# Surrogate-model predictions

ML-r²SCAN+rVV10 gives non-crystalline Mg–Ge–Se (13 at.% Mg, 31 at.% Ge and 56 at.% Se) (remark: a learned potential made the glass) an energy of formation of -0.4 eV atom⁻¹. ML-r2SCAN meta-GGA gives Pd8Rh2Zn (space group C2/m) an estimated band-gap energy of 0.0 eV. ML-r²SCAN+rVV10 gives non-crystalline Ge–Te–Se (18 at.% Ge, 74 at.% Te and 8 at.% Se) (remark: a learned potential made the glass) an energy of formation of 0.1 eV atom⁻¹. ML-r2SCAN meta-GGA gives Ir2YAl (space group Imm2, No. 44) a ΔHf of -0.9 eV atom⁻¹. ML-r2SCAN meta-GGA predicts that ScTiO4 (space group P2/c, No. 13) has an isotopically pure average lattice thermal conductivity at 300 K (r2SCAN, BTE) of 6 W/m·K. ML-r²SCAN+rVV10 with HSE06 band edges gives tetragonal WB (001)/cubic BAs (110) (remark: this method failed a lab check) an electron barrier height of 1.2 eV. ML-HSE06 hybrid DFT predicts that Nb on the Ti site in TiO2 (titania) (space group P21/c, No. 14) (remark: further charges may be stable) has a (0/1+) thermodynamic transition level above the valence band edge of 3.3 eV. ML-r²SCAN+U and HSE06 predicts that ZnSiF6 (zinc fluorosilicate) (space group R-3, No. 148) has an optical dielectric constant of 2.0. ML-r2SCAN meta-GGA predicts that the (2-1-13) Ba3SN surface (space group R-3, No. 148) has a work function φ of 2.2 eV. ML-r2SCAN meta-GGA predicts that Ba3Sc2In2TeO12 (space group P-1, No. 2) (remark: without LO-TO splitting) has an ω_max(Γ) of 743 1/cm. ML-r²SCAN+U gives MgV3Si2O8 (space group C2/c, No. 15) (at 300 K) a lattice thermal conductivity κl in the absence of isotopic disorder of 23 W/m·K. ML-r²SCAN+rVV10 gives the (001) surface of LiLaYGeO5Cl (space group P4/nmm) an ionization energy of 7.6 eV. ML-r²SCAN+rVV10 gives amorphous Si67N21H8O4 at 2.417 g/cm³ (remark: a learned potential made the glass) a Young's modulus of 126 GPa. an ML model of a learned potential gives amorphous Si73Sc27 oxynitride with 32% N a mass density (ρ) of 2.9 g/cm^3. ML-HSE06 hybrid DFT predicts that Tl5Ge2Se5 (space group P-1) has an estimated band-gap energy of 1.1 eV. ML-HSE06 hybrid DFT gives La on the P site in CaPb2P2 (space group P-6m2, No. 187) (remark: further charges may be stable) a (1-/0) thermodynamic transition level above the valence band edge of 0.3 eV.